Values estimated by a neural network for possibly hypothetical materials.

tetragonal ordered Hg₀.₈Zn₀.₂S in #82 was studied in ML-HSE06, where its clamped-ion dielectric permittivity ε(∞) equals 7.72. monoclinic Sr₆Sc₂Bi₃As₃ in #4 was studied in ML-r2SCAN, where its high-frequency dielectric constant ε_∞ (r2SCAN) equals 9.3. orthorhombic K₂AlSb in #63 was studied in ML-HSE06, where its clamped-ion dielectric permittivity ε(∞) equals 7.68. Within ML-HSE06, BCrO4 in P21/c is found to have a clamped-ion dielectric permittivity ε(∞) of 3.56. monoclinic MgFeInO₄ in #10 was studied in ML-HSE06, where its clamped-ion dielectric permittivity ε(∞) equals 4.03. monoclinic SrSc₂TiS₆ in #12 was studied in ML-HSE06, where its clamped-ion dielectric permittivity ε(∞) equals 6.26. Within ML-r2SCAN, monoclinic Sc₂Ti₄GeO₁₃ in #8 is found to have a high-frequency dielectric constant ε_∞ (r2SCAN) of 5.09. Ca3Y2Ti3O12 in Ia-3d was studied in ML-r2SCAN, where its clamped-ion dielectric permittivity ε(∞) equals 3.67. Within ML-HSE06, monoclinic Rb₂SnO₂ in #15 is found to have a clamped-ion dielectric permittivity ε(∞) of 3.50. trigonal Ge₂CO₆ in #164 was studied in ML-HSE06, where its clamped-ion dielectric permittivity ε(∞) equals 2.79. monoclinic Zn₂MnSiO₆ in #4 was studied in ML-HSE06, where its clamped-ion dielectric permittivity ε(∞) equals 4.41. Within ML-HSE06, rhombohedral LiBiF₆ in #148 is found to have a clamped-ion dielectric permittivity ε(∞) of 2.24.